Machine-learning estimates for known or invented materials (not simulated directly).

[ML-HSE] O16 Rb1 Sn12 Sr2 Y1 (P3): estimated electronic band gap = 2.46 eV
[ML-HSE] RaDy(C2O4)(SO4)·H2O (P21/c) (remark: 4f levels left out): estimated electronic band gap = 5.34 eV
[ML-HSE] ThNBr (Pnma): estimated electronic band gap = 3.66 eV
[ML-HSE] H34 N4 O4 Si14 (P-1): estimated electronic band gap = 5.24 eV
[ML-HSE] Al1 Ba3 Se5 Sr1 (P-1): estimated electronic band gap = 1.77 eV
[ML-DD-r²SCANH with spin-orbit coupling] O12 Rb1 Se2 Te3 (Pmc2₁): estimated electronic band gap = 3.01 eV
[ML-HSE] C1 Hf2 Sn1 (R3m): estimated electronic band gap = 0.00 eV
[ML-HSE] ordered Hg₀.₅Zn₀.₅S (Fd-3m): estimated electronic band gap = 0.84 eV
[ML-HSE] Cs3 O6 Os1 (P6₃/mmc): estimated electronic band gap = 2.18 eV
[ML-HSE] Tl3InAs2Se2S2 (Cm): estimated electronic band gap = 1.02 eV
[ML-HSE] Mn2 Na6 O8 (P3m1): estimated electronic band gap = 3.53 eV
[ML-DD-RSH-CAM with spin-orbit coupling] As1 Ba2 C1 O8 Sr2 (Cmcm): estimated electronic band gap = 4.68 eV
[ML-HSE] Cd3 Cs2 O3 Te1 (Pna2₁): estimated electronic band gap = 2.13 eV
[an ML model of an optimally tuned hybrid with spin-orbit coupling] Bi1 Cs1 O2 (C2/c): estimated electronic band gap = 4.16 eV
[ML-HSE] Ag3 Nb4 S8 (Cm): estimated electronic band gap = 0.00 eV
[ML-HSE] La3RhLi3Ge2 (P-62m): estimated electronic band gap = 0.00 eV
[ML-HSE] Li4Y3SbF16 (P-4): estimated electronic band gap = 6.19 eV
[ML-HSE] F5 Fr2 Pd1 (Cmcm): estimated electronic band gap = 2.64 eV
[ML-HSE] F4 Pt1 (Cmce): estimated electronic band gap = 2.74 eV
[ML-HSE] Cu1 K1 Lu2 S4 (Cmcm): estimated electronic band gap = 1.97 eV
[ML-HSE] Rb6Sc2Bi4TeSe12 (C2/m): estimated electronic band gap = 1.78 eV
[ML-HSE] In1 Sb3 Te6 (R3m): estimated electronic band gap = 0.12 eV
[ML-HSE] Ca4 H6 In1 (I4/mmm): estimated electronic band gap = 0.00 eV
[ML-HSE] Ba4 Ge3 O10 (P-1): estimated electronic band gap = 5.22 eV